ML-DFT-r2SCAN predicts that a largely disordered Hf3Rh gate on amorphous ZrO2, interfacial oxygen 2 nm⁻² (remark: a learned potential made the glass; this method failed a lab check) has an effective metal work function of 3.6 eV.
ML-r2SCAN+D3 gives Se0.38As0.29Sn0.25Te0.08 glass (remark: a learned potential made the glass) a formation energy of -0.1 eV per atom.
ML-DFT-HSE06 gives interstitial selenium (Se_i) in FePdAs2Se2 (P2_1) (remark: further charges may be stable) an ε(+/0) − E_v of 0.6 eV.
ML-DFT-r2SCAN predicts that Nd5Ag30Te8As (C2/m) has a resistivity ρ at 300 K of 43 uOhm cm.
ML-DFT-HSE06 predicts that CsAgZrSe3 (P2_1/m) has a predicted VBM–CBM gap of 1.3 eV.
ML-r2SCAN+rVV10 with HSE06 band edges gives W(110) bonded to GeO2(110) (rutile structure) a Φ_Bn of 0.8 eV.
ML-DFT-HSE06 predicts that the (100) surface of Ra2V2Se7 (P-1) (from the bulk band edges) has an ionization potential of 5.6 eV.
ML-DFT-r2SCAN predicts that ErAuSn (F-43m) (temperature: 300) has a direction-averaged phonon thermal conductivity of the isotopically pure crystal at 300 K from the Boltzmann transport equation with r2SCAN of 8 W m-1 K-1.
ML-DFT-r2SCAN predicts that K4HfO4 (Imma) has a direction-averaged phonon thermal conductivity of the isotopically pure crystal at 300 K from the Boltzmann transport equation with r2SCAN of 1.6 W m-1 K-1.
ML-DFT-r2SCAN gives CeCuGe (R-3m) an incompressibility of 77 GPa.
ML-DFT-r2SCAN predicts that La14Cu2BSe23 (P2/c) has an incompressibility of 55 GPa.
ML-DFT-HSE06 predicts that Zn2(SeO4)(TeO3) (P2_1) has an electronic contribution to the dielectric constant of 3.3.